Predictions of a model fitted to DFT for real and hypothetical materials (not calculations):

Calculations on the interface between RuAl(110) and TeO2(101) (paratellurite type) with ML-r2SCAN+rVV10 with HSE06 band edges yield an n-type SBH of 1.75 eV.

With ML-r2SCAN+U+rVV10, we obtain for the (211) surface of YCrO4 in I4122 an IP of 5.50 eV.

Calculations on a (10-10) slab of trigonal MgTe (magnesium telluride) in P3_121, No. 152 with ML-r2SCAN+rVV10 yield an IP of 5.88 eV.

With ML-r²SCAN, we obtain for the tetragonal RhSrV5(112) surface in P4/mmm, No. 123 an electron work function of 3.28 eV.

With ML-r2SCAN+rVV10, we obtain for non-crystalline Al0.72Si0.19Zr0.09O1.64 (remark: a learned potential made the glass) an elastic modulus (E) of 134 GPa.

Calculations on the (041) surface of Y2ZnAl5 in Pbam with ML-r²SCAN yield a specific surface energy of 1.23 J m-2.

With ML-r2SCAN+rVV10, we obtain for non-crystalline Zr0.56Si0.44 (remark: a learned potential made the glass) an elastic modulus (E) of 141 GPa.

With ML-r²SCAN, we obtain for rhombohedral As2LaSc in R-3m, No. 166 a modulus of elasticity in shear of 49 GPa.

Calculations on monoclinic GeRb2S3 in C2/m, No. 12 with ML-r²SCAN yield a static dielectric constant of 6.8.

With ML-r²SCAN, we obtain for orthorhombic Ge3Pt4Se8Sr in P2_12_12_1, No. 19 a ΔEf of -0.66 eV atom⁻¹.

Calculations on tetragonal N4Ti8Zn in I4/m, No. 87 with ML-GGA-PBEsol yield a predicted bandgap of 0.00 eV.

Calculations on Fr2RbGdF6 in I4/m with ML-r²SCAN yield an effective mass (holes) of 11.4 m_e.

With ML-r2SCAN+rVV10 with HSE06 band edges, we obtain for orthorhombic BaSiO3(001) covered by pyrochlore Lu2Sn2O7(110) a valence-band offset (Lu2Sn2O7 minus BaSiO3) of 0.24 eV.

Calculations on MgV2Ir3 in P4/mmm with ML-r²SCAN yield an incompressibility of 214 GPa.

Calculations on monoclinic Hf2O5SeZr in P2_1/c, No. 14 with ML-r2SCAN+rVV10 yield a modulus of elasticity in shear of 84 GPa.

Calculations on TiNb in Cmmm with ML-r²SCAN yield a predicted bandgap of 0.00 eV.

Calculations on the hexagonal GaY(10-10) surface in P6_3/mmc, No. 194 with ML-r²SCAN yield a DFT-r2SCAN adsorption energy of atomic hydrogen of -0.78 eV.

With ML-r²SCAN, we obtain for hexagonal Al3Hf3Pd2Zn in P-62m, No. 189 a room-temperature resistivity of 50 μΩ cm.

With ML-HSE, we obtain for MoO2(HAsO4)·H2O in P21/m an electronic contribution to the dielectric constant of 3.03.

With ML-r2SCAN, quasi-harmonic to first order, we obtain for monoclinic CuP2O6 (copper metaphosphate) in P2_1/c, No. 14 an average linear CTE at room temperature (r2SCAN) of 10.0 ×10⁻⁶ K⁻¹.

Calculations on the tetragonal FLa3N4Ru(101) surface in I4/mcm, No. 140 with ML-r2SCAN+rVV10 yield a specific surface energy of 1.16 J m-2.

With ML-r2SCAN on a learned potential's paths, we obtain for vacancy-mediated zinc self-diffusion in monoclinic B3EuO10Zn4 in Cm, No. 8 (ion charge: 2, path: the easiest) a migration barrier of 0.69 eV.

Calculations on the (0001) surface of MgSiTeO6 in P-31c with ML-r²SCAN yield an IP of 6.72 eV.

With ML-r2SCAN+rVV10, we obtain for tetragonal Ge17S4Se12Te in I4/m, No. 87 (temperature: 300) an average lattice thermal conductivity κL at room temperature without isotope scattering (Boltzmann transport equation, r2SCAN) of 2.51 W/mK.